# Machine-learning estimates (not calculations)

With ML-r2SCANh, we obtain for Be2Si2SbP3 in C2 a ΔEf of -0.3 eV/atom.